Estimates for ideal, clean interfaces

film of SrNbO3 (010) on SmSF (001) by surrogate r²SCAN+rVV10 (remark: this method failed a lab check: work of separation) => interfacial work of separation 1.86 J/m2
film of CoCr2O4 (100) on ThOSe (001) by surrogate r²SCAN+rVV10 => interfacial work of separation 1.76 J/m2
film of ZnSiN2 (010) on tetragonal ZrO2 (100) by surrogate r²SCAN+rVV10 => interfacial work of separation 1.73 J/m2
film of NiGe (001) on ZrB2 (0001) by surrogate r²SCAN+rVV10 => interfacial work of separation 3.85 J/m2
film of ScAl3 (111) on trigonal Pr2O3 (0001) by surrogate r²SCAN+rVV10 (remark: this method failed a lab check: work of separation) => interfacial work of separation 1.28 J/m2
film of MoC (10-10) on InP (110) by surrogate r²SCAN+rVV10 (remark: this method failed a lab check: work of separation) => interfacial work of separation 1.69 J/m2
Cd(0001) on Ru-ended RuSi(111) (caesium chloride structure) by surrogate r²SCAN+rVV10 (remark: this method has passed no lab check, and failed one on pairs that react) => interfacial work of separation 2.23 J/m2
Fd-3m Ti2C(110) on I-43d Sc4C3(110) by surrogate r²SCAN+rVV10 (remark: this method failed a lab check: work of separation) => interfacial work of separation 3.25 J/m2
film of Ru7B3 (10-10) on La2SiO5 (10-1) by surrogate r²SCAN+rVV10 (remark: this method failed a lab check: work of separation) => interfacial work of separation 1.55 J/m2
film of Co2FeAl (110) on Ag2ZnSnS4 (001) by surrogate r²SCAN+rVV10 (remark: this method failed a lab check: work of separation) => interfacial work of separation 1.03 J/m2
film of Ca (111) on Mo3Al2C (110) by surrogate r²SCAN+rVV10 => interfacial work of separation 2.34 J/m2
Re (0001)/YAlO3 (100) (orthorhombic perovskite structure) interface by surrogate r²SCAN+rVV10 (remark: this method failed a lab check: a work of adhesion's change between two substrates) => interfacial work of separation 1.6 J/m2
Ir(001) on Zr-ended ZrB2(0001) (aluminium diboride structure) by surrogate r²SCAN+rVV10 (remark: this method has passed no lab check, and failed one on pairs that react) => interfacial work of separation 6.74 J/m2
film of Ti8C5 (0001) on MnPS3 (001) by surrogate r²SCAN+rVV10 (remark: this method failed a lab check: work of separation) => interfacial work of separation 3.33 J/m2
Fm-3m ScB12(110) on P43212 ZnP2(001) by surrogate r²SCAN+rVV10 (remark: this method failed a lab check: work of separation) => interfacial work of separation 1.93 J/m2
film of TaN (10-11) (P-6m2) on PbS (100) by surrogate r²SCAN+rVV10 (remark: this method failed a lab check: work of separation) => interfacial work of separation 2.81 J/m2
film of SrSe (100) on Ba2BiSbO6 (01-12) by surrogate r²SCAN+rVV10 => interfacial work of separation 0.72 J/m2
film of K (111) on LaRh2 (100) by surrogate r²SCAN+rVV10 => interfacial work of separation 1.03 J/m2
film of YGe3 (001) on RuO2 (101) by surrogate r²SCAN+rVV10 => interfacial work of separation 2.18 J/m2
film of LaP (100) on BaTe (100) by surrogate r²SCAN+rVV10 => interfacial work of separation 0.47 J/m2
film of V3Sb (110) on LaPt2 (111) by surrogate r²SCAN+rVV10 => interfacial work of separation 3.55 J/m2
Au (111)/TaC (001) (rock salt structure) interface by surrogate r²SCAN+rVV10 (remark: this method has passed no lab check, and failed one on pairs that react) => interfacial work of separation 1.83 J/m2
film of Mn2Au (110) on ZrH2 (112) by surrogate r²SCAN+rVV10 => interfacial work of separation 2.2 J/m2
film of ZrSi2 (021) on Cu (110) by surrogate r²SCAN+rVV10 => interfacial work of separation 2.95 J/m2
I4/mmm Pa(101) on Pna21 MgGeN2(010) by surrogate r²SCAN+rVV10 (remark: this method failed a lab check: work of separation) => interfacial work of separation 3.43 J/m2
Pm-3m TiRu(110) on R-3m RbHoSe2(10-14) by surrogate r²SCAN+rVV10 (remark: this method failed a lab check: work of separation) => interfacial work of separation 1.43 J/m2
film of Ir (111) on Cu2ZnGeS4 (103) by surrogate r²SCAN+rVV10 (remark: this method failed a lab check: work of separation) => interfacial work of separation 2.08 J/m2
film of IrF3 (10-11) on CdO (100) by surrogate r²SCAN+rVV10 => interfacial work of separation 1.28 J/m2
Ce(111) on HfC(110) (rock salt structure) by surrogate r²SCAN+rVV10 (remark: this method has passed no lab check, and failed one on pairs that react) => interfacial work of separation 4.09 J/m2
film of PtS2 (0001) on cubic GaN (111)A by surrogate r²SCAN+rVV10 => interfacial work of separation 1.53 J/m2
film of Pt2Si (100) on SrZn2P2 (10-11) by surrogate r²SCAN+rVV10 (remark: this method failed a lab check: work of separation) => interfacial work of separation 1.53 J/m2
Al (111)/CaSnO3 (001) (orthorhombic perovskite structure) interface by surrogate r²SCAN+rVV10 (remark: this method failed a lab check: a work of adhesion's change between two substrates) => interfacial work of separation 1.94 J/m2